Properties predicted by machine learning for materials that may not exist

ML-GGA-PBEsol gives Mg2RuGa3 (#194) a phonon-limited resistivity at 300 K of 29.1 μΩ cm.
ML-r2SCAN+rVV10 gives amorphous Ta32Ge11Te57 (remark: a learned potential made the glass) a formation energy of -0.21 eV/atom.
ML-RPBE predicts that the (10-1) surface of KSb3O9 (P21/m) has an adsorption energy of H by RPBE of -2.02 eV.
an ML model of a dielectric-dependent hybrid+SOC predicts that β-Al0.5In0.25Ga1.25O3/β-Al0.5Ga1.5O3 on β-Al1.5Ga0.5O3(−201) (remark: this method failed a lab check) has an electron barrier from the first layer into the second of 0.18 eV.